Machine-learning estimates, not calculations

quartz (SiO₂) (#154), Al at the Si position paired with a Si-on-O antisite defect (AlSi–SiO) by surrogate HSE06 -> E_b for E_F = E_v + E_g/2 (positive means attraction) 0.68 eV
rock-salt MgO, In at the Mg position paired with Sr at the Mg position (InMg–SrMg) by surrogate HSE06 (remark: shallow levels aren't counted) -> E(0/-) - E_VBM 6.43 eV
SiC (F-43m), Co migration by the interstitial mechanism, 3C, charge +1 by ML-predicted r²SCAN -> migration barrier 2.77 eV
ordered Hf₀.₅Zr₀.₅O₂ (#7), La at the Hf position paired with Mn at the Zr position (LaHf–MnZr), atomically ordered alloy by ML-predicted HSE06 -> E_b for La_Hf′ + Mn_Zr′ ⇌ (La_Hf-Mn_Zr)′′ (positive means attraction) 0.15 eV
sphalerite-type CdTe, F at the Te position paired with a missing Te atom (FTe–VTe) by surrogate HSE06 -> E_b for F_Te• + v_Te•• ⇌ (F_Te-v_Te)••• (positive means attraction) -0.13 eV
m-HfO₂, Fe at the Hf position paired with Se at the O position (FeHf–SeO) by ML-HSE06 -> E_b for Fe_Hf× + Se_O•••••• ⇌ (Fe_Hf-Se_O)•••••• (positive means attraction) 1.64 eV
hafnon (HfSiO₄), Ag at the Hf position paired with Al at the Hf position (AgHf–AlHf) by ML-estimated HSE06 -> E_b for Ag_Hf′′ + Al_Hf′ ⇌ (Ag_Hf-Al_Hf)′′′ (positive means attraction) -0.09 eV
monoclinic Ga₂O₃, Ti at the Ga position paired with a Ga self-interstitial (Ti_Ga–Gaᵢ) by surrogate HSE06 (remark: shallow levels aren't counted) -> E(3+/+) - E_VBM 3.63 eV
diamond cubic Si (#227), interstitial F atom paired with a Si self-interstitial (Fᵢ–Siᵢ) by ML-estimated HSE06 (remark: shallow levels aren't counted) -> E(+/-) - E_VBM 0.96 eV
α-Al₂O₃, Nb at the Al position paired with Sn at the Al position (NbAl–SnAl) by ML-HSE06 (remark: shallow levels aren't counted) -> E(2+/+) - E_VBM 4.41 eV
CuAu-I ordered InGaAs2 (P-4m2), Te on As's site next to interstitial H, an ordered alloy by ML-estimated HSE06 (remark: shallow levels aren't counted) -> E(2+/0) - E_VBM 0.54 eV
zinc-blende GaP, Ge at the Ga position paired with a missing Ga atom (GeGa–VGa) by estimated HSE06 -> E_b for p-type limit, E_F = E_v (positive means attraction) 0.1 eV
h-BN (P63/mmc), C on B's site next to Mn on B's site by ML-HSE06 (remark: shallow levels aren't counted) -> E(0/-) - E_VBM 4.62 eV
cubic GaSb, Ti at the Ga position paired with an interstitial N atom (Ti_Ga–Nᵢ) by estimated HSE06 -> E_b for E_F = E_v + E_g/2 (positive means attraction) 0.71 eV
wurtzite GaN (P63mc), Mn on Ga's site next to S on N's site by ML-HSE06 -> E_b for p-type limit, E_F = E_v (positive means attraction) -0.56 eV
AlN (#186), Fe–vacancy pair moving on the Al sublattice, wurtzite, charge state -2 by ML-estimated HSE06 -> migration barrier 2.62 eV
rutile TiO₂, Si at the O position paired with an interstitial Li atom (Si_O–Liᵢ) by estimated HSE06 -> E_b for Si_O•••••• + Liᵢ• ⇌ (Si_O-Liᵢ)••••••• (positive means attraction) 0.06 eV
cubic ZnSe, Ga at the Zn position paired with Mn at the Zn position (GaZn–MnZn) by estimated HSE06 (remark: shallow levels aren't counted) -> E(+/0) - E_VBM 1.52 eV
zinc-blende ZnS, missing S atom paired with an interstitial O atom (v_S–Oᵢ) by ML-HSE06 -> E_b for v_S•• + Oᵢ× ⇌ (v_S-Oᵢ)•• (positive means attraction) 1.24 eV
rutile GeO₂, interstitial Cr atom paired with an interstitial Fe atom (Crᵢ–Feᵢ) by ML-estimated HSE06 (remark: shallow levels aren't counted) -> E(4+/3+) - E_VBM 1.45 eV
C (Fd-3m), Y migration by the interstitial mechanism, diamond-cubic, charge +3 by estimated r²SCAN -> migration barrier 2.78 eV
cubic Sc₂O₃, missing O atom paired with an interstitial vanadium atom by ML-predicted HSE06 (remark: shallow levels aren't counted) -> E_CBM - E(3+/2+) 2.66 eV
ZnTe (#216), migration of the Zr interstitial, zinc-blende, charge state +2 by ML-estimated r²SCAN -> migration barrier 1.45 eV
c-In₂O₃, Mo at the In position paired with an interstitial C atom (Mo_In–Cᵢ) by surrogate HSE06 (remark: shallow levels aren't counted) -> E_CBM - E(2+/+) 0.68 eV
zinc-blende GaAs (F-43m), B on Ga's site next to S on As's site by estimated HSE06 -> E_b for E_F = E_v + E_g/2 (positive means attraction) -0.27 eV
rutile SnO₂, Ge at the Sn position paired with Na at the Sn position (GeSn–NaSn) by ML-predicted HSE06 -> E_b for Ge_Sn• + Na_Sn• ⇌ (Ge_Sn-Na_Sn)•• (positive means attraction) 0.59 eV
monoclinic ZrO2 (P21/c), Ga on Zr's site next to interstitial Li by ML-estimated HSE06 -> E_b for n-type limit, E_F = E_c (positive means attraction) 0.75 eV
ZrSiO4 (I41/amd), Ga on Si's site next to interstitial Cu by estimated HSE06 (remark: shallow levels aren't counted) -> E(+/0) - E_VBM 2.7 eV
InGaZnO4 (P2/m), Mn migration by the interstitial mechanism, ordered crystalline, charge +4 by ML-estimated r²SCAN -> migration barrier 1.45 eV
cubic Y₂O₃ (#206), In at the Y position paired with Sc at the Y position (InY–ScY) by surrogate HSE06 -> E_b for In_Y′ + Sc_Y× ⇌ (In_Y-Sc_Y)′ (positive means attraction) 0.12 eV
AlAs (#216), migration of the W interstitial, zinc-blende, charge state +1 by ML-HSE06 -> migration barrier 1.49 eV
zinc-blende Si₀.₅Ge₀.₅ (#216), Mn at the Si position paired with an interstitial O atom (Mn_Si–Oᵢ), atomically ordered alloy by surrogate HSE06 (remark: shallow levels aren't counted) -> E_CBM - E(0/-) 0.51 eV